Properties predicted by machine learning for materials that may not exist

BaSb2S4 (P21); ML-r²SCAN+rVV10; bulk modulus 26.3 GPa
Ni3(LaO3)2 (Pnnm), Ni diffusion via vacancies, ion charge: 2, path: the easiest; ML-HSE06 on a learned potential's paths; migration barrier 1.84 eV
amorphous Sn0.16Hf0.11Se0.73; ML-r2SCAN (remark: a learned potential made the glass); static dielectric constant 14.9
(121) HfPtAg surface (Imma); ML-r2SCAN; surface energy 1.56 J/m2